ML estimates for materials that may not exist (not first-principles results):

Compound; Method; Remark; Material density [g/cm^3]
amorphous Si30Ca46Se24; ML-r2SCAN+rVV10; a learned potential made the glass; 2.84
HfTeSe glass (atomic ratio Hf:Te:Se = 41:32:27); ML-r2SCAN+rVV10; a learned potential made the glass; 8.71
amorphous Mo59Al14Mg15Co12; ML-r2SCAN; a learned potential made the glass; 7.54
Hf–Ta–Si–O glass (21.7 at.% Hf, 5.5 at.% Ta, 5.2 at.% Si and 67.6 at.% O); ML-r2SCAN+rVV10; a learned potential made the glass; 7.98